| Compound | Space group | Theory | Result |
|---|---|---|---|
| tetragonal V3LiAl4 intermetallic | P4/mmm, #123 | ML-r2SCAN meta-GGA | plasmonic FOM (−Re ε/Im ε) at 633 nm 0.02 |
| tetragonal Si9As4Se9 | I-4m2, #119 | ML-r2SCAN+rVV10 | atomization energy per atom 3.90 eV atom⁻¹ |
| triclinic vanadium gold oxide VAuO4 | P-1, #2 | ML-r2SCAN+D4 | total magnetic moment per atom 0.000 μB per atom |
| monoclinic rubidium lithium titanium fluoride RbLiTiF6 | P21/c, #14 | ML-r2SCAN+rVV10 shifted to the HSE06 gap | ideal solar cell efficiency for a 0.5 μm thick absorber with direct absorption only 0.0 % |
| orthorhombic HfAl2Au intermetallic | Ama2, #40 | ML-r2SCAN meta-GGA | Pugh ratio (K/G) 1.93 |
| GeSe | Pnma | ML-r2SCAN+rVV10 and r2SCAN | intensity of the strongest infrared line 237 km/mol |
| orthorhombic TiNbInMo intermetallic | Amm2, #38 | ML-r2SCAN meta-GGA | ε_2 at 1.25 eV excluding the intraband (Drude) term 36.4 |
| cubic Mg3Si2Ge4 | Pn-3m, #224 | ML-r2SCAN meta-GGA | ε_2 at 0.75 eV excluding the intraband (Drude) term 32.7 |
| cubic PrCd intermetallic | Pm-3m, #221 | ML-r2SCAN meta-GGA | F_vib including zero-point energy at 200 K -32.4 meV atom⁻¹ |
| orthorhombic Y8Si3Ni2IrRh4 | Amm2, #38 | ML-r2SCAN meta-GGA | ε_2 at 3 eV excluding the intraband (Drude) term 12.2 |
| tetragonal Sr2Pd4Ge3Sb | P-4m2, #115 | ML-r2SCAN meta-GGA | intensity reflection coefficient at 550 nm 63.5 % |
| B6Br8AgN3O2 | P21 | ML-r2SCAN+rVV10 | valence-band separation E_v1 − E_v2 0.008 eV |